Estimated by a model fitted to DFT

rhombohedral LiTaO3, interstitially diffusing Ru [+2] | estimated HSE06 | migration enthalpy 2.47 eV
Cu2O in Pn-3m, migration of interstitial In, cuprite, charge +3 | estimated r2SCAN | kinetic barrier to long-range diffusion 0.74 eV